Estimates, from a fitted model

Columns: ML-estimated Young's modulus [GPa]; ML-estimated melting temperature T_m [K]; ML-estimated mean atomic volume [Å³]; ML-estimated enthalpy of formation from the elements [eV/atom]
Hf0.17Ta0.83C: 509 3900 11.2 -0.81
NbS4NF4: 24.8 490 18.2 -1.34
Ga6Te: 75 660 23 -0.16
AlSc2B2: 237 1900 13.5 -0.78
Pt5Zr: 251 2100 15.9 -0.64
AlSiFe: 243 1400 12.7 -0.36
Bi13Yb3: 41.8 800 32 -0.37
Cs4S3: 16.2 830 39 -1.16
Ca3H2NO4: 72 1200 12.2 -2.14
CuV: 158 1400 12.8 0.05
Fm-3m ZrN0.8415C0.0935: 388 3200 12.3 -1.85
ReCo2B4: 406 1800 8.3 -0.30
Nb1.3Mn1.7: 216 1800 14.3 -0.15
NdZr4: 77 1600 25 -0.05
ZrZnTaNbHfC5: 350 2600 11.9 -0.70
Ta0.33Fe0.0837Ga0.2513Tl0.335: 120 1200 18.7 0.03
Mg0.98Cd0.02Co3C0.907: 223 1400 11.0 -0.07
Fe1.9Ge2.1N0.86: 198 1200 12.7 -0.14
FeSrSeO: 76 1700 20 -1.86
Ni0.02Ru0.98: 468 2500 13.6 0.00
NSnTa2: 192 2000 15.1 -0.62
Fe2.91Ge1.09N0.86: 221 1300 11.0 -0.14
Ta0.66Zr0.34C: 497 3800 11.5 -0.89
CoPd4: 171 1600 14.1 -0.03
Ni2ZnTiAs2: 142 1300 14.6 -0.58
Mn4CaAl8: 159 1400 15.7 -0.28
Al16Rh8Ge30: 141 1100 17.5 -0.35
AlGdAsO: 112 1900 18.4 -2.16
Zr0.9Hf0.1Ge0.97: 200 2200 18.6 -0.92
P63/mmc Hf0.92Ho0.08Co2: 201 1900 14.0 -0.36
Ga0.0186Fe0.9114O: 140 1600 10.1 -1.48
Er2Si2S7: 67 1500 22 -1.51